# Approximate values from a learned model for materials that may not exist

ML-r2SCAN with HSE06's shift gives AgInS glass (atomic ratio Ag:In:S = 49:20:31) (remark: a learned potential made the glass; this method failed a lab check) a predicted Tauc gap of 1.1 eV.
ML-r2SCAN+rVV10 gives cubic Cs(110) grown on Ba(111) (Fm-3m) (remark: this method failed a lab check) a work of separation of 0.3 J/m².
ML-r2SCAN gives AuNiCa2 in Amm2, #38 a plasma frequency of 3.9 eV.
ML-HSE06 + SOC gives In0.3125Ga0.6875Sb/In0.4375Al0.375Ga0.1875Sb on GaSb(001) (remark: this method failed a lab check) an electron barrier from the first layer into the second of 0.4 eV.
ML-HSE06 gives a lanthanum-for-calcium substitution in Sr6CaZrB6O18 in R-3, #148 (remark: further charges may be stable) a transition level above valence band (+1/0) of 4.8 eV.
ML-GW (G0W0@HSE06) gives double perovskite TiMgGd2O6 a predicted band gap of 6.0 eV.
ML-r2SCAN+rVV10 gives a (10-11)-oriented surface of YAuTe4 in R-3m, #166 a work function of 5.2 eV.
ML-HSE06 predicts that a (021)-oriented surface of MoZrSc2O8 in Cmmm, #65 (from the bulk band edges) has an ionization energy of 8.0 eV.